Estimates, from a fitted model

Table. ML-estimated volume per atom [Å³].
Nd2Zr1.79Ti0.21O7 (neodymium zirconium titanium oxide) = 13.62
Na2PdSe2 (sodium palladium selenide) = 22.5
Sr2N2Br [C2/c] = 22.0
Sr8Re2W3O24 (strontium rhenium tungsten oxide) = 13.28
Ga9K3Te2O21 = 12.93
Nd3Ge4Se10Rh29 = 15.86
V2Zn0.95Co0.05PbO7 = 13.21
Te3W2Se4Br8O2 = 28.9
TlBr4H4N [I41/a] = 21.5
CeMoSi4 (cerium molybdenum silicide) [Pbam] = 16.96
Ba3Rb2As4O14 = 17.53
ScPH9C3F3 = 10.60
MnNa3NCO7 = 12.13
Zr-Mg compound Zr3Mg = 22.7
CdTeH4O2 = 14.32
AlSeO4F = 11.95
Cr3LiAsH6O7 = 9.24
MgOSb = 18.05
NaO8P2Rb2Sc = 14.11
Hg1.2Eu0.8GeSe4 = 27.1
NiH6BiC5F3O = 11.58
Fe2Ni5F16 (iron nickel fluoride) = 11.47
Na0.8Rb0.2CoO2 (sodium rubidium cobalt oxide) = 11.40
Rb4MnBr6 (rubidium manganese bromide) = 36.3
ScSiSe3 = 24.1
Mo2Se4Cl5O6F4 = 19.30
TlAs3Ir4 = 16.61
C5H13O2N2I = 9.89
Hf4.64Fe0.36P (hafnium iron phosphide) = 19.40
Te2WO7 = 14.51
Cd0.2Ca0.8Se (cadmium calcium selenide) = 25.7
FeTeClO3 = 16.32